Machine-learning estimates, not calculations

At the ML-predicted r2SCAN level, vacancy-assisted Re on Ti sites (with V_Ti) in rock-salt TiC shows a diffusion barrier of 5.28 eV.
At the ML-predicted r2SCAN level, Sb substituting Si and migrating via a Si vacancy with charge 0 in silicon shows a rate-limiting migration barrier of 1.28 eV.
At the surrogate r2SCAN level, C_int in the -2 charge state in MgO (rock-salt) shows a diffusion barrier of 2.24 eV.
According to ML-estimated HSE06, interstitial Al diffusion in ZnS (F-43m) (zinc-blende, charge +1) has a migration barrier of 1.03 eV.
At the ML-estimated r2SCAN level, the -2 state of interstitial Se in GaN (wurtzite) shows a migration barrier of 1.5 eV.
At the ML-predicted r2SCAN level, Ni_B + V_B complex in the 0 charge state in zinc-blende BAs shows a migration energy of 3.23 eV.
According to ML-HSE06, the interstitial Pt atom carrying total charge +2 in zinc-blende GaP has a migration enthalpy of 1.1 eV.
At the ML-r2SCAN level, the -1 state of N_Si bound to a nearest-neighbour Si vacancy in 4H-SiC shows a long-range migration barrier of 6.2 eV.